# Values estimated by a neural network for possibly hypothetical materials (not simulated directly)

Al2 La3 Mg1 in P4/mmm, tetragonal by ML-r2SCAN → reflectance (633 nm) 59.5 %
Ca1 Cs2 Ir1 in Immm, orthorhombic by ML-r2SCAN+rVV10 → reflectance (633 nm) 35.1 %
Ga1 Pd14 Sn1 in P6̄2m, hexagonal by ML-r2SCAN → reflectance (633 nm) 65.9 %
CaCoAu2 in P21/m by ML-r2SCAN → reflectance (633 nm) 58.2 %
YPd8 in I4/mmm by ML-r2SCAN → reflectance (633 nm) 60.1 %
As1 Ni6 Te2 in I4mm, tetragonal by ML-r2SCAN → reflectance (633 nm) 58.7 %
Hf5 Ir3 Ti10 in Cmmm, orthorhombic by ML-r2SCAN → reflectance (633 nm) 58.4 %
Ca3 Cu2 Pt2 Sb4 in F4̄3m, cubic by ML-r2SCAN → reflectance (633 nm) 34.6 %
Al4 Ni2 Pd1 Ru1 in R3̄m, rhombohedral by ML-r2SCAN → reflectance (633 nm) 54.5 %
Au4 In1 Ti3 in P4/mmm, tetragonal by ML-r2SCAN → reflectance (633 nm) 51.5 %
Ag1 Cu2 Pd1 in Cmmm, orthorhombic by ML-r2SCAN → reflectance (633 nm) 65.5 %
B7 Ca3 Hf1 in Cmcm, orthorhombic by ML-r2SCAN → reflectance (633 nm) 37.0 %